Surrogate-model predictions

When C-vacancy-assisted migration of C-site Sn in SiC (F-43m) (3C, 2- charge state) is calculated with estimated HSE06, the migration barrier is 5.1 eV.

We ran ML-estimated HSE06 on O-vacancy-assisted migration of O-site C in Y3Al5O12 (Ia-3d) (garnet, 2+ charge state) and found that its migration barrier is 1.86 eV.